Note: every value here is a machine-learned estimate of the named method's result; none was calculated or measured. Some random noise has been added.

Estimated HSE06 | a defect pair in SrTiO3 (I4/mcm) with Cd substituting for Ti next to the Ta_i defect | neutral-pair binding energy (positive when the pair is more stable than its separate neutral parts) | about 4.6 eV
Going by estimated r2SCAN, the relaxed interfacial work of separation for a layer of NiAl(110) on a substrate of α-MoB-type MoB(110) with 9.8 Cl atoms per square nanometre sandwiched between them (remark: not checked against measurements) should be 0.4 J/m².
The estimated HSE06 number for the neutral-state binding energy of the nearest-neighbour configuration of Sc on the Si sublattice and an extra C atom between lattice sites in SiGe, ordered as zinc blende (the real alloy is random) is 0.9 eV.
With exchange and correlation described by estimated HSE06, the defect-pair binding energy for the Te_Ge substitutional defect paired with an extra Na atom between lattice sites at nearest-neighbour distance in Ge (remark: all defects neutral) is 0.5 eV.
This section concerns substitutional Li on the Sr site paired with the Ag_i defect at nearest-neighbour distance in SrTiO3 (I4/mcm), whose binding energy (energy released when two neutral defects form a neutral pair) in estimated HSE06 is 4.6 eV.
Within the estimated HSE06 approximation, the neutral-interstitial binding energy for a vacancy whose nearest neighbours include two Mg in Si (Fd-3m) after capturing Pt at an interstitial site takes the value 3.26 eV.
We report the estimated r2SCAN+rVV10 separation energy per unit area (after relaxation, impurity kept on the side that minimizes the energy) for the In(101)/B-ended VB2(0001) (aluminium diboride structure) interface with 8.6e14 atoms/cm² of F (remark: this method has passed no lab check, and failed one on pairs that react) as 1.49 J/m2.
For the work of separation (relaxed separated slabs minus the joined interface, per unit area, with the impurity on its preferred side) for the Au(001)/Si-ended CoSi(111) (FeSi structure) stack with H at an areal density of 12.1 nm^-2 between the layers (remark: not checked against measurements), the estimated r2SCAN value is 1.0 J/m².
For TiN(001) (rock salt structure) coated with La(111), with 1.06 ML of C at the boundary (remark: not checked against measurements), the separation energy per unit area (after relaxation, impurity kept on the side that minimizes the energy) at the estimated r2SCAN level of theory is 0.2 J/m².
The estimated r2SCAN prediction for the relaxed separation work (lower of the values for leaving the impurity on the film or on the substrate) of W(110) in contact with TiC(001) (rock salt structure) across an interface containing 8.3 atoms/nm² of S (remark: not checked against measurements) is about 0.44 J/m².
When the complex formed when vanadium at an interstitial site joins a vacancy whose nearest neighbours include two Sb in germanium is treated with estimated HSE06, the interstitial detachment energy (cost of moving the added interstitial far from the cluster, all species neutral) is about 2.46 eV.
Estimated HSE06 | a complex of Cd on the Si sublattice and Se at a site normally held by Si at nearest-neighbour separation in SiGe | neutral complex binding energy | 1.0 eV
